Crystal & Theory & Remark & Result \\
\hline
Ba$_{x}$Ca$_{1-x}$HfO$_{3}$ (x = 0.5)/PbZr$_{x}$Ti$_{1-x}$O$_{3}$ (x = 0.25) heterojunction on KNb$_{0.5}$Sb$_{0.5}$O$_{3}$(001) & an ML model of a dielectric-dependent hybrid + SOC & this method failed a lab check & valence-band edge of Ba$_{0.5}$Ca$_{0.5}$HfO$_{3}$ above that of PbZr$_{0.25}$Ti$_{0.75}$O$_{3}$ -1.38 eV \\
KNbO3/La0.5Y0.5ScO3 on La0.5Bi0.5Al0.25In0.75O3(001) & an ML model of a dielectric-dependent hybrid + SOC & this method failed a lab check & valence-band edge of KNbO$_{3}$ above that of La$_{0.5}$Y$_{0.5}$ScO$_{3}$ 0.22 eV \\
β-AlIn$_{x}$Ga$_{1-x}$O$_{3}$ (x = 0.25)/β-Ga$_{2}$O$_{3}$ heterojunction on β-Al$_{1.25}$Ga$_{0.75}$O$_{3}$(−201) & an ML model of a dielectric-dependent hybrid + SOC & this method failed a lab check & valence-band edge of β-AlIn$_{0.25}$Ga$_{0.75}$O$_{3}$ above that of β-Ga$_{2}$O$_{3}$ 0.00 eV \\
BiGaO3/BaTi0.5Ge0.5O3 on PbSnO3(001) & an ML model of a dielectric-dependent hybrid + SOC & this method failed a lab check & valence-band edge of BiGaO$_{3}$ above that of BaTi$_{0.5}$Ge$_{0.5}$O$_{3}$ 0.70 eV \\
β-In0.25Ga1.75O3/β-Al0.25In0.25Ga1.5O3 on β-In0.5Ga1.5O3(010) & an ML model of a dielectric-dependent hybrid + SOC & this method failed a lab check & valence-band edge of β-In$_{0.25}$Ga$_{1.75}$O$_{3}$ above that of β-Al$_{0.25}$In$_{0.25}$Ga$_{1.5}$O$_{3}$ -0.05 eV \\
PbHf$_{x}$Sn$_{1-x}$O$_{3}$ (x = 0.75)/PbSnO$_{3}$ heterojunction on SrZr$_{0.75}$Sn$_{0.25}$O$_{3}$(001) & an ML model of a dielectric-dependent hybrid + SOC & this method failed a lab check & valence-band edge of PbHf$_{0.75}$Sn$_{0.25}$O$_{3}$ above that of PbSnO$_{3}$ 0.16 eV \\
Ca$_{0.5}$Pb$_{0.5}$Hf$_{0.5}$Ti$_{0.5}$O$_{3}$/Ca$_{x}$Pb$_{1-x}$SnO$_{3}$ (x = 0.5) heterojunction on Ba$_{0.5}$Sr$_{0.5}$HfO$_{3}$(001) & an ML model of a dielectric-dependent hybrid + SOC & this method failed a lab check & valence-band edge of Ca$_{0.5}$Pb$_{0.5}$Hf$_{0.5}$Ti$_{0.5}$O$_{3}$ above that of Ca$_{0.5}$Pb$_{0.5}$SnO$_{3}$ 0.47 eV \\
Ba0.5Pb0.5SnO3/SrHfO3 on BaZr0.25Ge0.75O3(001) & an ML model of a dielectric-dependent hybrid + SOC & this method failed a lab check & valence-band edge of Ba$_{0.5}$Pb$_{0.5}$SnO$_{3}$ above that of SrHfO$_{3}$ 0.48 eV \\
β-(Al$_{x}$Ga$_{1-x}$)$_{2}$O$_{3}$ (x = 0.375)/β-(In$_{x}$Ga$_{1-x}$)$_{2}$O$_{3}$ (x = 0.25) heterojunction on β-Al$_{0.75}$Ga$_{1.25}$O$_{3}$(010) & an ML model of a dielectric-dependent hybrid + SOC & this method failed a lab check & valence-band edge of β-Al$_{0.75}$Ga$_{1.25}$O$_{3}$ above that of β-In$_{0.5}$Ga$_{1.5}$O$_{3}$ -0.08 eV \\
β-AlGaO$_{3}$/β-(Al$_{x}$Ga$_{1-x}$)$_{2}$O$_{3}$ (x = 0.375) heterojunction on β-Al$_{0.25}$In$_{0.5}$Ga$_{1.25}$O$_{3}$(010) & an ML model of a dielectric-dependent hybrid + SOC & this method failed a lab check & valence-band edge of β-AlGaO$_{3}$ above that of β-Al$_{0.75}$Ga$_{1.25}$O$_{3}$ -0.03 eV \\
AgNbO$_{3}$/KTa$_{x}$Nb$_{1-x}$O$_{3}$ (x = 0.5) heterojunction on SrTiO$_{3}$(001) & an ML model of a dielectric-dependent hybrid + SOC & this method failed a lab check & valence-band edge of AgNbO$_{3}$ above that of KTa$_{0.5}$Nb$_{0.5}$O$_{3}$ 0.97 eV \\
CaZr$_{x}$Ge$_{1-x}$O$_{3}$ (x = 0.5)/BiScO$_{3}$ heterojunction on SrTiO$_{3}$(001) & an ML model of a dielectric-dependent hybrid + SOC & this method failed a lab check & valence-band edge of CaZr$_{0.5}$Ge$_{0.5}$O$_{3}$ above that of BiScO$_{3}$ -1.58 eV \\
PbHf$_{x}$Ti$_{1-x}$O$_{3}$ (x = 0.25)/La$_{x}$Y$_{1-x}$ScO$_{3}$ (x = 0.5) heterojunction on NaNbO$_{3}$(001) & an ML model of a dielectric-dependent hybrid + SOC & this method failed a lab check & valence-band edge of PbHf$_{0.25}$Ti$_{0.75}$O$_{3}$ above that of La$_{0.5}$Y$_{0.5}$ScO$_{3}$ 1.05 eV \\
β-Ga$_{2}$O$_{3}$/β-(Al$_{x}$Ga$_{1-x}$)$_{2}$O$_{3}$ (x = 0.75) heterojunction on β-Al$_{1.25}$In$_{0.5}$Ga$_{0.25}$O$_{3}$(−201) & an ML model of a dielectric-dependent hybrid + SOC & this method failed a lab check & valence-band edge of β-Ga$_{2}$O$_{3}$ above that of β-Al$_{1.5}$Ga$_{0.5}$O$_{3}$ 0.35 eV \\
PbHfO$_{3}$/BaSn$_{x}$Ge$_{1-x}$O$_{3}$ (x = 0.25) heterojunction on BiIn$_{0.75}$Lu$_{0.25}$O$_{3}$(001) & an ML model of a dielectric-dependent hybrid + SOC & this method failed a lab check & valence-band edge of PbHfO$_{3}$ above that of BaSn$_{0.25}$Ge$_{0.75}$O$_{3}$ 0.67 eV \\
LaGa$_{x}$In$_{1-x}$O$_{3}$ (x = 0.25)/KNbO$_{3}$ heterojunction on SrTiO$_{3}$(001) & an ML model of a dielectric-dependent hybrid + SOC & this method failed a lab check & valence-band edge of LaGa$_{0.25}$In$_{0.75}$O$_{3}$ above that of KNbO$_{3}$ 0.26 eV \\
SrHf0.5Ge0.5O3/SrSnO3 on La0.5Bi0.5In0.5Lu0.5O3(001) & an ML model of a dielectric-dependent hybrid + SOC & this method failed a lab check & valence-band edge of SrHf$_{0.5}$Ge$_{0.5}$O$_{3}$ above that of SrSnO$_{3}$ 0.28 eV \\
PbZr$_{x}$Ti$_{1-x}$O$_{3}$ (x = 0.25)/Na$_{x}$Ag$_{1-x}$TaO$_{3}$ (x = 0.5) heterojunction on Ba$_{0.5}$Pb$_{0.5}$HfO$_{3}$(001) & an ML model of a dielectric-dependent hybrid + SOC & this method failed a lab check & valence-band edge of PbZr$_{0.25}$Ti$_{0.75}$O$_{3}$ above that of Na$_{0.5}$Ag$_{0.5}$TaO$_{3}$ 0.49 eV \\
β-AlGaO$_{3}$/β-Al$_{x}$In$_{1-x}$GaO$_{3}$ (x = 0.5) heterojunction on β-Al$_{0.75}$Ga$_{1.25}$O$_{3}$(010) & an ML model of a dielectric-dependent hybrid + SOC & this method failed a lab check & valence-band edge of β-AlGaO$_{3}$ above that of β-Al$_{0.5}$In$_{0.5}$GaO$_{3}$ -0.29 eV \\
KTaO$_{3}$/LaScO$_{3}$ heterojunction on SrZrO$_{3}$(001) & an ML model of a dielectric-dependent hybrid + SOC & this method failed a lab check & valence-band edge of KTaO$_{3}$ above that of LaScO$_{3}$ 0.17 eV \\
BiGaO3/Ba0.5Sr0.5TiO3 on KTa0.5Nb0.5O3(001) & an ML model of a dielectric-dependent hybrid + SOC & this method failed a lab check & valence-band edge of BiGaO$_{3}$ above that of Ba$_{0.5}$Sr$_{0.5}$TiO$_{3}$ 0.57 eV \\
SrHf$_{x}$Ti$_{1-x}$O$_{3}$ (x = 0.75)/Ba$_{x}$Pb$_{1-x}$ZrO$_{3}$ (x = 0.5) heterojunction on BaSnO$_{3}$(001) & an ML model of a dielectric-dependent hybrid + SOC & this method failed a lab check & valence-band edge of SrHf$_{0.75}$Ti$_{0.25}$O$_{3}$ above that of Ba$_{0.5}$Pb$_{0.5}$ZrO$_{3}$ -0.70 eV \\
YInO$_{3}$/BaZr$_{x}$Ge$_{1-x}$O$_{3}$ (x = 0.75) heterojunction on PbSnO$_{3}$(001) & an ML model of a dielectric-dependent hybrid + SOC & this method failed a lab check & valence-band edge of YInO$_{3}$ above that of BaZr$_{0.75}$Ge$_{0.25}$O$_{3}$ 0.44 eV \\
β-Al0.75Ga1.25O3/β-Al0.5In0.5GaO3 on β-Al1.5Ga0.5O3(010) & an ML model of a dielectric-dependent hybrid + SOC & this method failed a lab check & valence-band edge of β-Al$_{0.75}$Ga$_{1.25}$O$_{3}$ above that of β-Al$_{0.5}$In$_{0.5}$GaO$_{3}$ -0.29 eV \\